Neural-network predictions for real and hypothetical materials.

ML-r2SCAN+rVV10 with HSE06 band edges run on CdZnSe₂ (Cm, No. 8), aluminum in an interstitial position (Alᵢ), at the defect's most favorable μ limit (remark: further charges may be stable) finished: defect formation energy at mid-gap = 1.63 eV
ML-r2SCAN+rVV10 with HSE06 band edges run on SnGeTe₂ (R3m, No. 160), indium at the tin position (In_Sn), at the defect's most favorable μ limit (remark: further charges may be stable) finished: defect formation energy at mid-gap = 0.21 eV
an ML model of the study of a defect (r2SCAN, against HSE06's band edges, with one trapped carrier's self-interaction removed) run on Mg₃Be₄Te₇ (C2, No. 5), silicon at the beryllium position (Si_Be) (remark: further charges may be stable) finished: E_form (mid-gap Fermi level, growth conditions favoring the defect) = 1.69 eV
an ML model of the study of a defect (r2SCAN+rVV10, against HSE06's band edges) run on CaZnSeS (R3m), P on S's site (remark: further charges may be stable) finished: E_form (mid-gap Fermi level, growth conditions favoring the defect) = 0.93 eV
ML-r2SCAN with HSE06 band edges run on Fr₂PdH₆ (Fm3̄m, No. 225), vacancy on the hydrogen sublattice (V_H), at the defect's most favorable μ limit (remark: further charges may be stable) finished: defect formation energy at mid-gap = 0.54 eV
ML-r2SCAN with HSE06 band edges run on Ra₂LaNbO₆ (C2/m, No. 12), silicon at the niobium position (Si_Nb), at the defect's most favorable μ limit (remark: further charges may be stable) finished: defect formation energy at mid-gap = 1.15 eV
an ML model of the study of a defect (r2SCAN, against HSE06's band edges) run on kesterite-type Cu₂ZnSiTe₄, hydrogen in an interstitial position (Hᵢ) (remark: further charges may be stable) finished: E_form (mid-gap Fermi level, growth conditions favoring the defect) = 1.55 eV
ML-r2SCAN with HSE06 band edges run on YSc₃O₆ (Ia3̄, No. 206), fluorine at the oxygen position (F_O), at the defect's most favorable μ limit (remark: further charges may be stable) finished: defect formation energy at mid-gap = -1.57 eV